Estimates, from a fitted model

For each compound: ML-estimated total thermal conductivity [W/(cm K)]; ML-estimated formation energy [eV/atom]; ML-estimated modulus of compression [GPa]
Cd2AsSe6: 0.0089 -0.30 31.4
Nb2Te5: 0.0428 -0.45 41.0
Si3P0.742N2.968O0.22: 0.202 -1.19 180
GaAgSe0.04S1.96: 0.0106 -0.64 65
Ti0.9Mn0.1B2 [P6/mmm]: 0.61 -1.00 244
KCsBr2: 0.0122 -2.07 14.2
HAlS2: 0.068 -0.90 28.1
BiNdSe3 [Pnma]: 0.0064 -1.22 57